# Learned estimates of DFT results for real and hypothetical materials (not first-principles results)

According to ML-r²SCAN with HSE06 band edges, gallium nitride (10-10) contacted by Ti3Ir (remark: this method failed a lab check) has an electron barrier of 0.7 eV. At the ML-r²SCAN with HSE06 band edges level, a magnesium-on-aluminum antisite in Mg4Al3Cd2Cu3S12 (I-42m) (at the chemical potential limit most favorable to the defect) (remark: further charges may be stable) shows a formation energy with Fermi level in mid gap of 0.2 eV. At the ML-r2SCAN level, amorphous Al56Sc44 oxynitride with 29% N (remark: a learned potential made the glass) shows a static dielectric constant of 15. According to ML-r²SCAN+rVV10, amorphous Hf0.58La0.42O1.486N0.203 (remark: a learned potential made the glass) has a formation energy of -3.5 eV/atom. According to ML-r2SCAN, MgAg4Au5 (P4/mmm) has a formation energy of -0.2 eV per atom. At the ML-RPBE level, a (100)-oriented surface of Ta5Te8 (C2/m) shows an adsorption energy of CO by RPBE of -0.7 eV. At the ML-HSE06 level, CaHgTe2Br4 (P1) shows an estimated band gap of 2.0 eV. At the ML-r2SCAN level, Sr2Rh3Sb2 (C2/m) shows a plasma frequency of 2.9 eV. At the ML-r2SCAN level, Ca3Ni5Al2Si5 (Imm2) shows a formation energy of -0.6 eV per atom. According to ML-HSE06+SOC, the junction between In0.5Al0.5As and In0.75Ga0.25As, (001) orientation, at the in-plane lattice constant of In0.625Al0.375As (remark: this method failed a lab check) has an electron barrier from the first layer into the second of -0.6 eV. According to ML-r2SCAN, the dilute limit of Sn doping in iridium (Fm-3m) has a heat of solution from its element of 0.6 eV. According to ML-r²SCAN+rVV10 with HSE06 band edges, I4/mmm K2MgH4(001) on P-4m2 AlGaAs2(100) [zincblende (110)] has a valence offset (film less substrate) of -0.9 eV.